LiNdTe5Se (P2_1/m) | ML-HSE06 (remark: 4f levels left out) | estimated band gap: 0.0 eV
AgCoSnS4 (Imma) | ML-r2SCAN | electronic permittivity: 11